Q: What does ML-HSE06 hybrid DFT give for CdCl<sub>6</sub>Na<sub>2</sub>Sn (No. 186)?
A: The estimated VBM–CBM gap is 3.8 eV.